CaIrTeO6 (space group P-31c) | ML-r²SCAN shifted to the HSE06 gap | index of refraction at 589 nm: 2.03